{"formula": "amorphous Si92B6Pb2", "xc": "ML-r2SCAN meta-GGA", "remark": "a learned potential made the glass; the modulus is about 15% above a fully relaxed glass's", "Young's modulus [GPa]": 99}
{"formula": "amorphous Hf75Cu13Ti12 oxide", "xc": "ML-r2SCAN+rVV10", "remark": "a learned potential made the glass", "Young's modulus [GPa]": 140}
{"formula": "amorphous Co55B33Ge12", "xc": "ML-r2SCAN meta-GGA", "remark": "a learned potential made the glass; the modulus is about 15% above a fully relaxed glass's", "Young's modulus [GPa]": 184}
{"formula": "amorphous La44Hf39Si10Al7 oxide", "xc": "ML-r2SCAN+rVV10", "remark": "a learned potential made the glass", "Young's modulus [GPa]": 101}
{"formula": "Ca₇₉Zr₁₀B₁₁ amorphous alloy (at.%)", "xc": "ML-r2SCAN meta-GGA", "remark": "a learned potential made the glass; the modulus is about 15% above a fully relaxed glass's", "Young's modulus [GPa]": 19.5}
{"formula": "amorphous In71Ge16Sn13 oxide", "xc": "ML-r2SCAN+rVV10", "remark": "a learned potential made the glass", "Young's modulus [GPa]": 105}
{"formula": "a-Zn₃₄Ni₁₄N₅₂ (at.%)", "xc": "ML-r2SCAN meta-GGA", "remark": "a learned potential made the glass; the modulus is about 15% above a fully relaxed glass's", "Young's modulus [GPa]": 84}
{"formula": "a-SnO₂–Ga₂O₃–SiO₂ (67 mol% SnO₂, 13.6 mol% Ga₂O₃, 19.3 mol% SiO₂)", "xc": "ML-r2SCAN+rVV10", "remark": "a learned potential made the glass", "Young's modulus [GPa]": 113}
{"formula": "a-SiO₂–CaO–BaO–B₂O₃ (71.1 mol% SiO₂, 17.5 mol% CaO, 8.2 mol% BaO, 3.1 mol% B₂O₃)", "xc": "ML-r2SCAN+rVV10", "remark": "a learned potential made the glass", "Young's modulus [GPa]": 59}
{"formula": "amorphous Co77C23 at 2.412 g/cm³", "xc": "ML-r2SCAN+rVV10", "remark": "a learned potential made the glass", "Young's modulus [GPa]": 222}
{"formula": "a-Ga₂₂As₂₇S₅₁ (at.%)", "xc": "ML-r2SCAN+rVV10", "remark": "a learned potential made the glass", "Young's modulus [GPa]": 29.8}
{"formula": "amorphous B70Si23Al7 oxide", "xc": "ML-r2SCAN+rVV10", "remark": "a learned potential made the glass", "Young's modulus [GPa]": 34.3}